## hafnium tetraboride (HfB4) in #127
ML-PBEsol results
bulk resistivity at room temperature: 21 μΩ cm

## Ir3Mg3Y2La in #38
ML-r²SCAN results
bulk resistivity at room temperature: 51 μΩ cm

## Cr4MnCuS8 in #216
ML-r²SCAN results
bulk resistivity at room temperature: 88 μΩ cm

## LiFe15 in #221
ML-PBEsol results
bulk resistivity at room temperature: 16 μΩ cm